Estimated by a model fitted to DFT

compound; symmetry; system; method; result
HfO2; Pca21; As on Hf's site next to Re on Hf's site; surrogate DFT-HSE06; binding energy Eb (isolated defects minus complex) for As_Hf³⁻ + Re_Hf³⁻ -> (As_Hf–Re_Hf)⁶⁻ -0.52 eV
monoclinic Ga2O3; -; Sc–Mg complex (Sc_Ga–Mg_Ga); ML-predicted DFT-HSE06; binding energy Eb (isolated defects minus complex) for Mg_Ga⁺ + Sc_Ga⁰ -> (Mg_Ga–Sc_Ga)⁺ 0.11 eV